Within ML-r²SCAN, Te₀.₄₅Se₀.₃₁Ge₀.₂₄ glass (remark: a learned potential made the glass) is found to have a static k value of 16. Pm replacing Ag in Ag₃S₂Se₂Ta (Cmm2, No. 35) was studied in ML-r2SCAN+rVV10 with HSE06 band edges (remark: further charges may be stable; 4f levels left out), where its (+1/0) level relative to the valence band maximum equals 1.2 eV. Within ML-r²SCAN, Ag₂As₂Sr(100) surface (P4/nmm, No. 129) is found to have an E_ads of OOH (r2SCAN) of 2.6 eV. Within ML-r²SCAN, the interface between largely disordered ScV and amorphous HfO₂ (remark: a learned potential made the glass) is found to have a rigid work of separation of 4.4 J/m2. InAs/In0.6875Al0.25Ga0.0625As0.9375P0.0625 on InP(110) was studied in ML-HSE06+SOC (remark: this method failed a lab check), where its conduction band offset of In₀.₆₈₇₅Al₀.₂₅Ga₀.₀₆₂₅As₀.₉₃₇₅P₀.₀₆₂₅ with respect to InAs equals 0.3 eV. Within ML-r²SCAN, the interface between PtMg and amorphous ZrO₂ (remark: a learned potential made the glass) is found to have a rigid work of separation of 2.3 J/m2. monolayer SnS on Zn(10-10) was studied in ML-r2SCAN+rVV10, where its unrelaxed W_sep equals 0.5 J/m2. Within ML-r²SCAN, Cr₇Ga₄(0001) surface (P6̄m2, No. 187) is found to have a work function φ of 4.0 eV.